Q: What does ML-r2SCAN+rVV10 give for monoclinic rubidium titanium selenide Rb2Ti2Se5 (C2/c)?
A: The effective hole mass is 1.11 m_0.